ML-r2SCAN gives N3Nb2Sc2 in #12 a formation enthalpy of -1.61 eV atom⁻¹.

ML-r2SCAN gives CuGe2SrZn in #119 a shear modulus μ of 47.9 GPa.

ML-HSE06 predicts that Al2BeN4Sn in #31 has a high-frequency dielectric constant ε∞ of 4.77.

ML-r2SCAN predicts that PbSi2B2O8 in Pnma has a low-frequency dielectric constant of 10.9.